These calculated values have been blurred a little, so none is exact.

The approximate HSE06 data give the pairing energy (energy cost of separating the pair) for neutral defects for a nearest-neighbor Sn_Ga–Cu_Ga pair in gallium(III) arsenide as about 1.5 eV.
Q: What is the approximate r²SCAN pairing energy (energy cost of separating the pair) for (C_O-H_i)⁺³ from C_O⁺² + H_i⁺¹ for a nearest-neighbor H_i–C_O pair in baddeleyite-type hafnia? A: 1.07 eV.
Turning to B in place of Ge or Si at the interface of Ge on Si(110) (1.59×10¹⁴ per cm²), the approximate r²SCAN E(impurity in Ge) − E(impurity in Si) amounts to -0.58 eV.
Estimated work per unit area to rigidly separate the interface for a VN(100) contact to 1L-antimonene (approximate r²SCAN+rVV10): 0.54 J/m2.
Approximate r²SCAN+rVV10 puts the ideal work of separation (W_sep) for Y2C(0001) with a PtSe2(0001) overlayer at 3.16 J/m2.
The approximate HSE06 (VASP, on a learned potential's structure, coarse mesh) functional places the average segregation energy per defect for the Σ9(114) Mo GB interstitially co-doped with O (position 1) and C (position 3) at -2.1 eV.
This section concerns a nearest-neighbor S_N–Cd_Ga pair in gallium(III) nitride, whose (+1/0) level relative to the valence band maximum in approximate r²SCAN is about -0.49 eV.
The band offset CBM(Sr2NBr) − CBM(ScF3) that approximate r²SCAN+rVV10 with HSE06 band edges assigns to a film of Sr2NBr(10-14) on ScF3(110) is -0.03 eV.
We report the approximate r²SCAN (0/-1) level relative to the valence band maximum for a nearest-neighbor Si_Hf–In_Hf pair in baddeleyite-type hafnia as 0.7 eV.
For the Si0.5Ge0.5/Si(111) heterojunction with Te on an interfacial Ge or Si site (1.95×10¹⁴/cm²) (remark: the alloy is an ordered stand-in), the energy at the substitutional site in the second Si atomic layer relative to the main interface site at the approximate r²SCAN level of theory is about -0.07 eV.
Within the approximate r²SCAN approximation, the change in band lineup (In0.5Al0.5As minus In0.5Ga0.5As) for the Bi-on-As substitutional defect at the interface of In0.5Al0.5As on (001)-oriented In0.5Ga0.5As (1.44×10¹⁴/cm²) takes the value about 0.0 eV.
If you need the Gibbs free energy of grain boundary segregation for the Ti(W) alloy at 650 K, approximate r²SCAN gives -0.3 eV.
This section concerns a nearest-neighbor v_Hf–W_Hf pair in ordered Hf0.5Zr0.5O2 (Pc, no. 7, ordered alloy phase) (remark: W_Hf–v_Hf can rearrange into a lower defect; a level of W_Hf–v_Hf may be missing), whose (-2/-3) level relative to the valence band maximum in approximate HSE06 is 3.66 eV.
The EF − Ev at the interface for Nb5B6(010) on top of CaF2(111) (remark: this method failed a lab check: a barrier's change between two metals on one substrate), according to approximate r²SCAN+rVV10 with HSE06 band edges, is about 7.09 eV.
